La₂CuZn₂ in C2/m; ML-r²SCAN; ωp 2.73 eV
vanadium beryllide in I4/mmm; ML-r2SCAN, from the Fermi surface; average plasma frequency 4.13 eV
LaIrAgIn in P-3m1; ML-r²SCAN; ωp 4.04 eV
Ni5RhPt4 in P4/mmm; ML-r²SCAN; ωp 6.31 eV
Sc₆C₃Se₂ in C2/m; ML-r²SCAN; ωp 2.16 eV
Ca3LaGa2Fe8Sn in P3m1; ML-r²SCAN; ωp 2.48 eV
YSiPt₈Rh₅W in Pnma; ML-r²SCAN; ωp 2.78 eV
AgGe₃Zn₂ in C2/c; ML-r²SCAN; ωp 4.45 eV